Source of all values: a machine-learned model estimating the named method's output, not calculations or measurements. Some random noise has been added.

For the TiAl (101)/TaN-terminated ε-Fe2N-type Ta₂N (112̄1) stack with O at a dose of 4.9e14 cm^-2 between the layers (remark: not checked against measurements), the relaxed work of separation (cost per unit area of detaching the film, with the impurity on the more favourable face) expected from ML-predicted r²SCAN is 2.2 J/m^2.
The work of separation that ML-predicted r²SCAN assigns to the Pd (001)/rock salt-type NbN (001) stack with Cl impurities at 4.1e14 cm⁻² between the layers (remark: not checked against measurements) is about 0.3 J/m^2.
What does ML-predicted r²SCAN give for the relaxed film-substrate work of separation of the Sn (100)/ζ-Fe2N-type W₂C (111) boundary decorated with C at an areal density of 5.1 nm^-2 (remark: not checked against measurements)? 1.23 J/m^2.
The ML-predicted r2SCAN+rVV10 relaxed work of separation (cost per unit area of detaching the film, with the impurity on the more favourable face) for the V (110)/Zr-terminated 211 MAX-type Zr₂SnC (0001) stack with 1/3 ML of Mn between the layers (remark: this method has passed no lab check, and failed one on pairs that react) is 4.1 J/m^2.
We consider CuAl2-type W₂B (101) coated with Sr (111), with 1.62 ML of Mn at the boundary (remark: not checked against measurements), for which the ML-predicted r²SCAN work of separation (relaxed separated slabs minus the joined interface, per unit area, with the impurity on its preferred side) is 2.1 J/m^2.
For the Ru (0001)/rock salt-type MgO (110) stack with an amount of Al equivalent to 0.60 ML between the layers (remark: not checked against measurements), the relaxed work of separation expected from ML-predicted r²SCAN is 2.25 J/m^2.
For Ag (111) on ruthenium diboride-type OsB₂ (210) with 2.5 atoms/nm² of B trapped beneath the film (remark: this method has passed no lab check, and failed one on pairs that react), we find the ML-predicted r2SCAN+rVV10 impurity-modified work of separation to be 2.1 J/m^2.
ML-predicted r2SCAN+rVV10 relaxed work of separation (impurity left on the energetically preferred surface) for a layer of In (101) on a substrate of VSi-terminated A15-type V₃Si (001) with C at 1.08 monolayer coverage sandwiched between them (remark: this method has passed no lab check, and failed one on pairs that react): 1.05 J/m^2.
The ML-predicted r²SCAN result for the work of separation after relaxation of HfO₂ (111) (baddeleyite type) covered first with O at 0.61 monolayer coverage and then with Hf (0001) (remark: not checked against measurements) is about 1.53 J/m^2.
In the case of a layer of Ga (010) on a substrate of rutile-type MgF₂ (100) with an amount of B equivalent to 1.45 ML sandwiched between them (remark: not checked against measurements), the interfacial work of separation (both surfaces relaxed, impurity retained by the one that binds it more strongly) from ML-predicted r²SCAN is about 0.1 J/m^2.
As for an interface holding S at an areal density of 6.9 nm^-2 between Au (111) and baryte-type BaSO₄ (100) (remark: not checked against measurements), the film-substrate work of separation (including relaxation, with the impurity remaining on the surface where it is more stable) with ML-predicted r²SCAN comes out at 0.0 J/m^2.
Density functional theory with ML-predicted r2SCAN+rVV10 puts the relaxed separation work (lower of the values for leaving the impurity on the film or on the substrate) for Ag (001) on scheelite-type HfGeO₄ (001) with 0.85 ML of F where the two meet (remark: this method failed a lab check: a work of adhesion's change between two substrates) at 1.0 J/m^2.
ML-predicted r2SCAN+rVV10 | Rh (111) on δ-MoN-type MoN (101̄1) with S impurities at 8.5e14 cm⁻² where the two meet (remark: this method has passed no lab check, and failed one on pairs that react) | work of separation (relaxed separated slabs minus the joined interface, per unit area, with the impurity on its preferred side) | about 2.26 J/m^2
If you need the relaxed adhesion energy (work per area to split the interface, minimized over which surface keeps the impurity) for the CoAl (110)/Co-terminated FeSi-type CoSi (111) boundary decorated with 9.0 atoms/nm² of Cl (remark: not checked against measurements), ML-predicted r²SCAN gives about 0.12 J/m^2.
Note that the ML-predicted r²SCAN relaxed work of separation for a layer of NiAl (110) on a substrate of Y-terminated aluminium diboride-type YB₂ (112̄1) with C at an areal density of 8.4 nm^-2 sandwiched between them (remark: not checked against measurements) is 1.1 J/m^2.
